Machine-learning estimates, not calculations

Crystal, Space group, Case, Functional, Result
AlN (aluminium nitride), -, pair made of interstitial Cl and N-site O (Cl(i)–O(N)), ML-estimated HSE, "pair binding energy (O(N)• + Cl(i)′ -> (O(N)–Cl(i))×, isolated defects minus complex) 1.76 eV"
MgO (magnesium monoxide), -, pair made of interstitial F and O-site Cl (F(i)–Cl(O)), ML-HSE, "pair binding energy (Cl(O)• + F(i)• -> (Cl(O)–F(i))••, isolated defects minus complex) 0.08 eV"
2H-moly disulfide, P6_3/mmc, pair made of interstitial Ni and Mo-site In (Ni(i)–In(Mo)), ML-HSE, "pair binding energy (In(Mo)′ + Ni(i)• -> (In(Mo)–Ni(i))×, isolated defects minus complex) 0.73 eV"
cubic diindium trioxide, -, pair made of In-site Sr and In-site Mg (Sr(In)–Mg(In)), ML-HSE, "pair binding energy (EF = Ev + Eg/2, isolated defects minus complex) -0.14 eV"
monoclinic ZrO2, P21/c, W on Zr's site next to interstitial H, estimated HSE, "pair binding energy (W(Zr)× + H(i)• -> (W(Zr)–H(i))•, isolated defects minus complex) 0.22 eV"
4H-carborundum, -, pair made of interstitial Cl and Si-site Ga (Cl(i)–Ga(Si)), ML-estimated HSE, "pair binding energy (p-type limit, EF = Ev, isolated defects minus complex) 0.61 eV"
α-quartz GeO2, P3121, Hf on Ge's site next to Nb on Ge's site, ML-estimated HSE, "pair binding energy (Hf(Ge)× + Nb(Ge)× -> (Hf(Ge)–Nb(Ge))×, isolated defects minus complex) 0.27 eV"
ferroelectric orthorhombic hafnium(IV) oxide, -, pair made of interstitial Na and Hf-site W (Na(i)–W(Hf)), estimated HSE, "pair binding energy (Fermi level at the host's own trapped hole's level, isolated defects minus complex) -0.02 eV"
diamond cubic Si, Fd-3m, Pd on Si's site next to interstitial O, surrogate HSE, "pair binding energy (Pd(Si)′ + O(i)× -> (Pd(Si)–O(i))′, isolated defects minus complex) 0.48 eV"
alpha-quartz silicon(IV) oxide, P3_221, pair made of O-site S and Si-site Ba (S(O)–Ba(Si)), estimated HSE, "pair binding energy (Ba(Si)× + S(O)• -> (Ba(Si)–S(O))•, isolated defects minus complex) 4.8 eV"
GaAs (gallium monoarsenide), -, pair made of As-site Te and As-site F (Te(As)–F(As)), ML-predicted HSE, "pair binding energy (F(As)•• + Te(As)• -> (F(As)–Te(As))•••, isolated defects minus complex) -0.35 eV"
ZrSiO4 (zirconium(IV) silicate), I4_1/amd, pair made of Si-site Hf and Zr-site Ag (Hf(Si)–Ag(Zr)), estimated HSE, "pair binding energy (Ag(Zr)′ + Hf(Si)× -> (Ag(Zr)–Hf(Si))′, isolated defects minus complex) 0.42 eV"
beta-gallium sesquioxide, C2/m, pair made of Ga-site Ti and Ga-site Ta (Ti(Ga)–Ta(Ga)), ML-estimated HSE, "pair binding energy (Ta(Ga)•• + Ti(Ga)• -> (Ta(Ga)–Ti(Ga))•••, isolated defects minus complex) -0.61 eV"
C (carbon), Fd-3m, pair made of interstitial Cu and a substitutional Cl atom (Cu(i)–Cl(C)), estimated HSE, "pair binding energy (Cl(C)•• + Cu(i)• -> (Cl(C)–Cu(i))•••, isolated defects minus complex) -1.14 eV"
InP (indium monophosphide), -, pair made of In-site Cd and In-site B (Cd(In)–B(In)), estimated HSE, "pair binding energy (EF = Ev + Eg/2, isolated defects minus complex) 0.04 eV"
cubic boron monoarsenide, -, pair made of B-site Zr and antisite As on the B sublattice (Zr(B)–As(B)), ML-HSE, "pair binding energy (p-type limit, EF = Ev, isolated defects minus complex) -0.76 eV"